Please note that all values here are machine-learned estimates of the indicated method's results, not actual calculations or measurements. Some random noise has been added.

Our ML-estimated r2SCAN estimate of the solute segregation energy (energy with the dopant at its preferred interface site less that with it in the semiconductor) for an extra Hf atom between lattice sites at the interface between MoSi2 (MoSi2 type) and Ge(111) (remark: an idealized interface) is about -2.5 eV.
For reference, the ML-estimated r2SCAN interfacial segregation energy (energy at the preferred interface site, taking the semiconductor interior as zero) for interstitial F placed at the ZrIr3-on-Si(111) interface (remark: an idealized interface) is -2.2 eV.
Based on ML-estimated r2SCAN, the interfacial segregation energy (energy at the preferred interface site, taking the semiconductor interior as zero) for the Se-on-Ge substitution where HfGe2 (C49) meets Ge(001) (remark: an idealized interface) is estimated at -3.48 eV.
The ML-estimated r2SCAN value of the interfacial dopant segregation energy for a substitutional Sn atom at the interface of Ge(001) with an overlayer of Mo3Ge (remark: an idealized interface) is -0.2 eV.
For a system consisting of substitutional In on the Si site located at the Si(110)/WNi4 (relaxed from COD 1523560) boundary (remark: an idealized interface), the ML-estimated r2SCAN best-site segregation energy (interface minus semiconductor interior) is -1.1 eV.
What does ML-estimated r2SCAN give for the interfacial segregation energy of interstitial Pd at the junction of Lu3Si5 and Si(111) (remark: an idealized interface)? -1.1 eV.
The ML-estimated r2SCAN data give the interfacial dopant segregation energy for the amorphous Hf0.7Al0.3O1.59N0.18/SiGe(001) heterointerface hosting the N interstitial (remark: an idealized interface; a learned potential made the glass) as about -2.19 eV.
At the ML-estimated r2SCAN level, the interfacial segregation energy for a single Pt interstitial sitting between the La3In (relaxed from COD 1538828) film and the Si(001) surface (remark: an idealized interface) is -3.2 eV.
This section concerns amorphous Al2O3 on Si(001) with one Be atom in place of a host Si atom at the interface (remark: an idealized interface; a learned potential made the glass), whose segregation energy (dopant energy at the best interface site minus that inside the semiconductor) in ML-estimated r2SCAN is -1.5 eV.
For Cr3Ge (A15) on SiGe(001) with Sn at a site normally held by Si at the interface (remark: an idealized interface), ML-estimated r2SCAN gives the segregation energy per dopant atom as -0.32 eV.
Note that the ML-estimated r2SCAN dopant segregation energy (positive if the dopant prefers the semiconductor interior to every interface site) for the V/Si(110) interface with Ge on the Si sublattice (remark: an idealized interface) is -0.39 eV.
ML-estimated r2SCAN puts the dopant segregation energy (positive if the dopant prefers the semiconductor interior to every interface site) for one Ge atom in place of a host Si atom at the interface that Si(001) forms with Ni3Ge (remark: an idealized interface) at 0.0 eV.
Q: What is the ML-estimated r2SCAN segregation energy per atom (most stable interface position minus a position inside the semiconductor) for the LaGe/Ge(001) interface with an extra B atom between lattice sites (remark: an idealized interface)? A: -3.0 eV.
With the ML-estimated r2SCAN functional, the interfacial dopant segregation energy for one Cl atom in an interstitial position at the buried interface of Ta5Si3-covered Ge(001) (remark: an idealized interface) works out to -2.8 eV.
Using ML-estimated r2SCAN, we find that the segregation energy (minimum dopant energy over interface sites minus its energy within the semiconductor) for an interface between GdSi2 and Si(001) containing the Ta_i defect (remark: an idealized interface) is -2.67 eV.
For the Cl_i defect at the interface between Nb3Pt and Si(110) (remark: an idealized interface), ML-estimated r2SCAN gives the segregation energy per dopant atom as -3.0 eV.
System: the SrSi/Si(110) interface with interstitial Pt (remark: an idealized interface); functional: ML-estimated r2SCAN; dopant segregation energy (best interface site relative to the semiconductor interior, negative if the interface is preferred): -3.1 eV.
